These calculated values have been blurred a little, so none is exact.

The predicted migration barrier (along [0 1 0]) for Pd migration by the interstitial mechanism in Al2O3 (C2/m, θ-phase, charge 0), using approximate HSE06, is about 0.1 eV.
[approximate HSE06] The migration barrier (in all three dimensions) for migration of the K interstitial in CdTe (1+ charge state) is about 1.18 eV.
Question: For an In₀.₆₂₅Ga₀.₃₇₅As₀.₄₃₇₅P₀.₅₆₂₅/In₀.₆₈₇₅Al₀.₀₆₂₅Ga₀.₂₅P heterostructure, (001) orientation, at the in-plane lattice constant of InP, what is the hole barrier from the first layer into the second in approximate HSE06 + spin-orbit coupling? Answer: 0.3 eV.
The segregation energy from the bulk that approximate HSE06 (VASP, unrelaxed, k points: 2) assigns to B substituting for Ge in the amorphous layer at the Ti₀.₅₀(Si,Ge)0.50/Si₀.₅Ge₀.₅ interface (site 3, coordinated by 5 Ti, 1 Ge and 1 Si, sample 13) is -0.59 eV.
The segregation energy (from the interior of In0.5Ga0.5P) that approximate r²SCAN assigns to Ge in place of Al, Ga or In at the interface of In0.5Al0.5P on In0.5Ga0.5P(001) (1.55×10¹⁴ per cm²) is -0.01 eV.
In the approximate HSE06 (VASP, unrelaxed) description of substitutional Al on Si site 1 (1 Ti and 4 Si neighbors) in layer 1 of the a-Ti₀.₅₀Si₀.₅₀/Si interface (sample 23), the segregation energy from the bulk is about -1.0 eV.
With exchange and correlation described by approximate HSE06, the binding energy (positive if they attract) (between neutral defects) for F on O's site next to N on O's site in monoclinic HfO2 (P21/c) is 4.1 eV.
Note on Si incorporated on the Al sublattice next to Zr incorporated on the Al sublattice in α-Al₂O₃ (R3̄c): metastable transition level below conduction band (+1/0) with approximate HSE06 is about 2.62 eV.
For reference, the approximate r²SCAN free energy of segregation to grain boundaries for Ru solute in Co at 400 K is about -0.31 eV.
